Machine-learning estimates for possibly hypothetical materials (not simulated directly).

Within ML-r2SCAN, the (0001) surface plane of Ta2PtGa3 in P63/mmc, #194 is found to have a r²SCAN ΔE_ads(O) of -1.5 eV.
Within ML-r2SCAN, the (100) surface plane of AlIrB2 in Pmma, #51 is found to have a r2SCAN E_ad(H2O) of -0.8 eV.
The (001) surface plane of Cu2As in P4/nmm, #129 was studied in ML-RPBE, where its CO adsorption energy (RPBE) equals -0.4 eV.
Within ML-RPBE, the (102) surface of Sr7Ca21Nb4 in P2/m is found to have an energy of hydrogen adsorption with the revised Perdew–Burke–Ernzerhof (RPBE) functional of -0.7 eV.
Within ML-r2SCAN, the (011) surface plane of BaGd2ZnO5 in Pnma, #62 is found to have a r²SCAN ΔE_ads(H) of 0.1 eV.
The (100) surface of MgScCo13 in P-1 was studied in ML-RPBE, where its energy of nitrogen adsorption with the revised Perdew–Burke–Ernzerhof (RPBE) functional equals -1.0 eV.
The (130) surface of V6O11 in Cmcm was studied in ML-RPBE, where its OOH adsorption energy (RPBE) equals 3.3 eV.
Within ML-RPBE, the (010) surface plane of Li2ZnSiO4 in Pc, #7 is found to have an energy of chlorine adsorption with the revised Perdew–Burke–Ernzerhof (RPBE) functional of 0.8 eV.